A fitted model's guesses for possibly hypothetical materials.

| formula | space group | method | surface energy [J/m²] |
|---|---|---|---|
| CoSiN2(112) | I-42d, tetragonal | ML-r²SCAN | 2.38 |